We used a machine-learned model to estimate what the named method would give for every value below; these are not calculations or measurements. Some random noise has been added.

For the interface between In(101) and ZnO(11-20) containing 1.3e15 titanium atoms per square centimetre (remark: this method failed a lab check: a work of adhesion's change between two substrates), the relaxed separation work expected from ML-predicted r²SCAN+rVV10 is 1.2 J m⁻².
For reference, the ML-predicted r2SCAN meta-GGA relaxed separation energy per unit area for the interface between Cu(111) and Ti-terminated TiB<sub>2</sub>(0001) containing boron at a coverage of 0.54 ML (remark: not checked against measurements) is 3.7 J m⁻².
For an interface between Sr<sub>5</sub>Ge<sub>3</sub> and Si(110) containing a single germanium atom replacing Si (remark: an idealized interface), the solute segregation energy (energy with the dopant at its preferred interface site less that with it in the semiconductor) expected from ML-predicted r2SCAN meta-GGA is -0.45 eV.
For the Ta(110)-on-corundum-type Al<sub>2</sub>O<sub>3</sub>(11-20) interface carrying carbon at 1/2 monolayer coverage (remark: not checked against measurements), we find the ML-predicted r2SCAN meta-GGA work of separation after relaxation to be 0.7 J m⁻².
In ML-predicted r2SCAN meta-GGA, the dopant segregation energy (best interface site relative to the semiconductor interior, negative if the interface is preferred) associated with an interstitial hafnium atom located at the Ge(111)/ZrGe<sub>2</sub> boundary (remark: an idealized interface) is -3.06 eV.
Note that the ML-predicted r2SCAN meta-GGA segregation energy (best interface site versus semiconductor bulk, negative values favour pile-up) for an interstitial lithium atom sitting between the C<sub>49</sub>-TiSi<sub>2</sub> film and the SiGe(001) surface (remark: an idealized interface) is about -0.9 eV.
The E_b (isolated defects minus complex) for neutral defects for the vanadium interstitial next to the Ta interstitial in diamond cubic Si, according to ML-predicted HSE06 hybrid DFT, is 0.98 eV.
With ML-predicted HSE06 hybrid DFT, the association energy (energy released on pairing, with all species neutral) for silicon occupying one Se site immediately neighbouring nitrogen on the Se sublattice in 1L MoSe<sub>2</sub> is 0.7 eV.
